# Neural-network predictions for real and hypothetical materials

[ML-r2SCAN with HSE06's shift] amorphous (SiO2)0.594(Al2O3)0.29(GeO2)0.116 (remark: a learned potential made the glass; this method failed a lab check): estimated band gap energy by the Tauc method = 5.53 eV
[ML-r2SCAN with HSE06's shift] amorphous (Al2O3)0.587(PbO)0.413 (remark: a learned potential made the glass; this method failed a lab check): estimated band gap energy by the Tauc method = 3.87 eV
[ML-r2SCAN with HSE06's shift] amorphous Ta61Zn39 oxide (remark: a learned potential made the glass; this method failed a lab check): estimated band gap energy by the Tauc method = 4.70 eV
[ML-r2SCAN with HSE06's shift] amorphous Si55Sb45 (at.%) (remark: a learned potential made the glass; this method failed a lab check): estimated band gap energy by the Tauc method = 0.63 eV
[ML-r2SCAN with HSE06's shift] amorphous Si0.91Hf0.09O0.959N0.694 (remark: a learned potential made the glass; this method failed a lab check): estimated band gap energy by the Tauc method = 4.44 eV
[ML-r2SCAN with HSE06's shift] amorphous (ZrO2)0.64(SrO)0.236(Al2O3)0.124 (remark: a learned potential made the glass; this method failed a lab check): estimated band gap energy by the Tauc method = 5.34 eV
[ML-r2SCAN with HSE06's shift] amorphous (Sc2O3)0.403(BaO)0.45(La2O3)0.147 (remark: a learned potential made the glass; this method failed a lab check): estimated band gap energy by the Tauc method = 4.96 eV
[ML-r2SCAN with HSE06's shift] amorphous (ZrO2)0.86(SiO2)0.14 (remark: a learned potential made the glass; this method failed a lab check): estimated band gap energy by the Tauc method = 5.18 eV
[ML-r2SCAN with HSE06's shift] amorphous Ge7Sb12Se64S17 (at.%) (remark: a learned potential made the glass; this method failed a lab check): estimated band gap energy by the Tauc method = 1.51 eV
[ML-r2SCAN with HSE06's shift] amorphous Sb31Si12Se52S5 (remark: a learned potential made the glass; this method failed a lab check): estimated band gap energy by the Tauc method = 1.46 eV
[ML-r2SCAN with HSE06's shift] amorphous In34Te32Se34 (at.%) (remark: a learned potential made the glass; this method failed a lab check): estimated band gap energy by the Tauc method = 0.98 eV
[ML-r2SCAN with HSE06's shift] amorphous Ge22Sn11Se47Te20 (remark: a learned potential made the glass; this method failed a lab check): estimated band gap energy by the Tauc method = 0.89 eV
[ML-r2SCAN with HSE06's shift] amorphous (HfO2)0.44(WO3)0.31(BaO)0.25 (remark: a learned potential made the glass; this method failed a lab check): estimated band gap energy by the Tauc method = 4.48 eV
[ML-r2SCAN with HSE06's shift] amorphous (SiO2)0.947(Ta2O5)0.037(Na2O)0.016 (remark: a learned potential made the glass; this method failed a lab check): estimated band gap energy by the Tauc method = 6.06 eV
[ML-r2SCAN with HSE06's shift] amorphous ZrO2–HfO2 (58 mol% ZrO2, 42 mol% HfO2) (remark: a learned potential made the glass; this method failed a lab check): estimated band gap energy by the Tauc method = 5.15 eV
[ML-r2SCAN with HSE06's shift] amorphous (HfO2)0.621(Y2O3)0.262(Al2O3)0.117 (remark: a learned potential made the glass; this method failed a lab check): estimated band gap energy by the Tauc method = 5.58 eV
[ML-r2SCAN with HSE06's shift] amorphous Ge17Sb8Se44Te31 (remark: a learned potential made the glass; this method failed a lab check): estimated band gap energy by the Tauc method = 1.07 eV
[ML-r2SCAN with HSE06's shift] amorphous (TiO2)0.83(Al2O3)0.088(B2O3)0.082 (remark: a learned potential made the glass; this method failed a lab check): estimated band gap energy by the Tauc method = 4.07 eV
[ML-r2SCAN with HSE06's shift] amorphous Hf0.62Lu0.21Si0.17O1.65N0.163 (remark: a learned potential made the glass; this method failed a lab check): estimated band gap energy by the Tauc method = 4.64 eV
[ML-r2SCAN with HSE06's shift] amorphous Ge10Sb36Se32S22 (at.%) (remark: a learned potential made the glass; this method failed a lab check): estimated band gap energy by the Tauc method = 1.20 eV
[ML-r2SCAN with HSE06's shift] amorphous (SnO2)0.785(P2O5)0.105(ZrO2)0.11 (remark: a learned potential made the glass; this method failed a lab check): estimated band gap energy by the Tauc method = 3.12 eV
[ML-r2SCAN with HSE06's shift] amorphous B0.51Si0.42Al0.07O1.022N0.459 (remark: a learned potential made the glass; this method failed a lab check): estimated band gap energy by the Tauc method = 5.42 eV
[ML-r2SCAN with HSE06's shift] amorphous Ga26Ge5S69 (at.%) (remark: a learned potential made the glass; this method failed a lab check): estimated band gap energy by the Tauc method = 2.28 eV
[ML-r2SCAN with HSE06's shift] amorphous Al0.77Si0.23O1.135N0.32 (remark: a learned potential made the glass; this method failed a lab check): estimated band gap energy by the Tauc method = 5.18 eV
[ML-r2SCAN with HSE06's shift] amorphous Hf0.39Al0.37Ti0.24O0.112N1.135 (remark: a learned potential made the glass; this method failed a lab check): estimated band gap energy by the Tauc method = 2.97 eV
[ML-r2SCAN with HSE06's shift] amorphous SiTiZrOx (Si:Ti:Zr = 86:9:5) (remark: a learned potential made the glass; this method failed a lab check): estimated band gap energy by the Tauc method = 5.16 eV
[ML-r2SCAN with HSE06's shift] amorphous Sb9As4Te64S23 (remark: a learned potential made the glass; this method failed a lab check): estimated band gap energy by the Tauc method = 0.61 eV
[ML-r2SCAN with HSE06's shift] amorphous Zr0.49Hf0.43Al0.08O1.354N0.404 (remark: a learned potential made the glass; this method failed a lab check): estimated band gap energy by the Tauc method = 3.68 eV
[ML-r2SCAN with HSE06's shift] amorphous Si0.41Al0.3La0.29O0.682N0.682 (remark: a learned potential made the glass; this method failed a lab check): estimated band gap energy by the Tauc method = 4.24 eV
[ML-r2SCAN with HSE06's shift] amorphous In7Ge11Te5S77 (at.%) (remark: a learned potential made the glass; this method failed a lab check): estimated band gap energy by the Tauc method = 1.83 eV
[ML-r2SCAN with HSE06's shift] amorphous Sn44Ga42W14 oxide (remark: a learned potential made the glass; this method failed a lab check): estimated band gap energy by the Tauc method = 3.41 eV
[ML-r2SCAN with HSE06's shift] amorphous Sn68In23Ag9 oxide (remark: a learned potential made the glass; this method failed a lab check): estimated band gap energy by the Tauc method = 2.03 eV